According to ML-r2SCAN, the TaV2C2 (10-1) surface (C2, no. 5) has a work function of 3.94 eV.